Estimated by a model fitted to DFT

formula  space group  system  method  remark  result
cubic diamond (C)  -  Si on C's site next to Zr on C's site  surrogate HSE06  -  charge-conserving binding energy for Si_C(0) + Zr_C(0) + 2 e⁻ → Si_C–Zr_C(-2) -2.33 eV
ZrO2  -  +2 state of Zn atom at an interstitial site, tetragonal  ML-predicted r2SCAN  -  migration enthalpy 1.74 eV
InGaZnO4  P2/m  nearest-neighbor pair of W replacing an In atom and Be substituting for Zn, an ordered alloy  ML-HSE06  -  neutral binding energy 0.02 eV
zinc-blende ZnS  F-43m  fluorine substituting for sulfur next to strontium in place of one zinc atom  estimated HSE06  shallow levels aren't counted  +1/-1 charge-state transition energy above the VBM 2.62 eV
wurtzite AlN  -  Li on Al's site next to interstitial Na  ML-estimated HSE06  shallow levels aren't counted  CBM-referenced depth of ε(+1/0) 5.04 eV
CdTe  -  substitutional F on the Te sublattice diffusing with a Te vacancy in the -1 charge state, zinc-blende  surrogate r2SCAN  -  migration enthalpy 1.67 eV
YF3  Pnma  Cd migration by the interstitial mechanism, orthorhombic, charge +2  ML-r2SCAN  -  kinetic barrier to long-range diffusion 1.47 eV
diamond-cubic Ge  Fd-3m  Be_i interstitial beside carbon substituting for germanium  estimated HSE06  -  binding energy, neutral complex from neutral partners 0.95 eV
α-quartz SiO2  -  interstitial Cu atom in the first coordination shell of an extra Fe atom between lattice sites  ML-HSE06  shallow levels aren't counted  location of ε(+3/+2) above the valence band edge 0.79 eV
zinc-blende ZnTe  -  B occupying one Zn site directly beside an empty Te lattice site  ML-HSE06  -  binding energy with the Fermi level at the valence band's top -0.59 eV
cubic InP  F-43m  Cl_P substitutional defect adjacent to a vacant P site  ML-estimated HSE06  shallow levels aren't counted  +3/+1 level relative to the VBM 0.49 eV
Sc2O3  Ia-3  migration of interstitial cobalt, bixbyite, charge 0  estimated HSE06  -  kinetic barrier to long-range diffusion 0.74 eV